Surrogate-model predictions for possibly hypothetical materials (not simulated directly)

Compound & Symmetry & Method & vib. free energy (600 K) [meV/atom] \\
\hline
Ba2CuInO3S & P4/nmm & ML-DFT-r2SCAN & -142 \\
MnO3 & P321 & ML-DFT-r2SCAN & -38 \\
Al2SiGe2Se5 & P63 & ML-DFT-r2SCAN & -154 \\
SbInDyO6 & P-31c & ML-DFT-r2SCAN & -66 \\
SrSb3 & C2/m & ML-r2SCAN+rVV10 & -237 \\
Ta3WRe2C & Fd-3m & ML-DFT-r2SCAN & -134 \\
ScNiP & P63/mmc & ML-DFT-r2SCAN & -100 \\
Fe2SBr2 & C222 & ML-r2SCAN+rVV10 & -169 \\
Ru3ZnC & Pm-3m & ML-DFT-r2SCAN & -112 \\
Au2Te2GeS6 & C2/m & ML-DFT-r2SCAN & -168 \\
Zn3ZrS6 & R3 & ML-DFT-r2SCAN & -144 \\
Co4FeS4 & I-42m & ML-DFT-r2SCAN & -105 \\
Mn2SiSe4 & Pnma & ML-DFT-r2SCAN & -166 \\
BaPr2NiO5 & Immm & ML-r2SCAN+U & -103 \\
Ag2CdSiTe2S2 & C2 & ML-r2SCAN+rVV10 & -197 \\
Fr2SeH2F8 & P21/c & ML-r2SCAN+U & -101 \\
TmTe2As2 & P63/mmc & ML-DFT-r2SCAN & -218 \\
Ta3Ti3W2 & P4/nmm & ML-DFT-r2SCAN & -167 \\
Ti2IrCuGe2 & I-42d & ML-DFT-r2SCAN & -125 \\
Ba(OCN)Cl & Pnma & ML-DFT-r2SCAN & -76 \\
Sc2VMoO6 & R3 & ML-r2SCAN+U+rVV10 & -31 \\
Mn5Ga3Fe2Pd5 & P-62m & ML-DFT-r2SCAN & -166 \\
NaBe2Sn2As5 & P-4m2 & ML-r2SCAN+rVV10 & -142 \\
Ga2Co6Ag2S13 & Immm & ML-DFT-r2SCAN & -89 \\
SeRh & Cmmm & ML-DFT-r2SCAN & -162 \\
Na2Mg2P3S9N & P213 & ML-DFT-r2SCAN & -97 \\
TiZnCuRu2O8 & Imma & ML-DFT-r2SCAN & -38 \\
K2HgSb(SH)S3 & P-1 & ML-r2SCAN+rVV10 & -155 \\
Mg2GeO4 & Fddd & ML-DFT-r2SCAN & -26 \\
ordered Sr0.5Ca1.5Ge & Pmc21 & ML-DFT-r2SCAN & -189 \\
C6H8CdTe2N2 & P21/m & ML-r2SCAN+rVV10 & 98 \\
Ca2(BO3)Cl & P21/c & ML-DFT-r2SCAN & -37 \\